Properties predicted by machine learning for real and hypothetical materials.

With an ML model of the study of adsorption in HSE06 (starting from r2SCAN's structures), we obtain for a Ta5Zn3(101) slab [I4/mcm] a HSE06-calculated oxygen adsorption energy ΔE_O of -2.9 eV.
Calculations on the Ba_{i} defect in Ba2SrSbP [P-3m1] with ML-r2SCAN+rVV10 with HSE06 band edges (remark: further charges may be stable) yield a transition level ε(0/+) measured from the VBM of 1.2 eV.
With ML-r2SCAN+rVV10, we obtain for HgCdO2(100)/HfMo2(100) (remark: this method failed a lab check) a work of separation of 4.6 J/m².
With ML-r2SCAN with HSE06's shift, we obtain for glassy Ge67Zr33 (remark: a learned potential made the glass; this method failed a lab check) an estimated band gap energy by the Tauc method of 1.9 eV.